Q: What does ML-r2SCAN, quasi-harmonic to first order give for V6MnAu (Pm-3, No. 200)?
A: The mean linear thermal expansion at 300 K by r2SCAN is 8.5 10⁻⁶/K.

Task: estimate the ML-DFT-r2SCAN result for Nb2Mn3Ru (R-3m).
Answer: bulk modulus 151 GPa

Task: estimate the ML-DFT-r2SCAN result for Zr7FeCuN4 (Cmmm, No. 65).
Answer: mean linear thermal expansion at 300 K 7.1 ppm/K

Q: What does ML-DFT-r2SCAN give for a-SiO2/(Lu,In)Ox/a-HfO2 (Lu:In = 75:25 in the interlayer) (remark: a learned potential made the glass; this method failed a lab check; the HfO2 is largely crystalline)?
A: The threshold shift is -0.193 V.

Q: What does ML-DFT-r2SCAN give for Ti12W16C19 (R3m, No. 160)?
A: The shear modulus is 186 GPa.

Task: estimate the ML-RPBE result for the (1 0 0) surface plane of Fe2Si3O8 (C2/m, No. 12).
Answer: adsorption energy of HCOO by RPBE -1.18 eV

Task: estimate the ML-DFT-r2SCAN result for Sr2Ag3Ga5 (Ibam, No. 72).
Answer: plasma frequency 4.40 eV

Task: estimate the ML-r2SCAN+U result for BaLa2TcO5 (Immm, No. 71).
Answer: shear modulus 57 GPa

Q: What does ML-DFT-r2SCAN give for ScTa2CN2 (P63/mmc)?
A: The plasma frequency is 3.93 eV.

Q: What does ML-DFT-r2SCAN give for MgAs4 (P41212)?
A: The mean linear thermal expansion at 300 K is 10.4 ppm/K.

Q: What does ML-r2SCAN+rVV10 with HSE06 band edges give for a film of orthorhombic V2B3 (111) on cubic rubidium chloride (100) (remark: this method failed a lab check)?
A: The electron barrier is 2.27 eV.

Task: estimate the ML-DFT-r2SCAN result for the (1 1 2) surface plane of S5GeP (P4/mmm, No. 123).
Answer: work function 5.35 eV

Q: What does ML-DFT-r2SCAN give for Sr3Pt2Ge3 (Cmcm, No. 63)?
A: The predicted band gap is 0.00 eV.

Q: What does ML-DFT-r2SCAN give for the (4 1 0) surface plane of ordered Si0.25Sn0.75TiO4 (Pc, No. 7)?
A: The surface energy is 1.25 J/m².

Task: estimate the ML-DFT-r2SCAN result for TlAl3O3(OH)5F (Pmn21, No. 31).
Answer: electronic permittivity by r2SCAN 3.32

Task: estimate the ML-DFT-r2SCAN result for Sn6As4OS (P1, No. 1).
Answer: predicted band gap 0.00 eV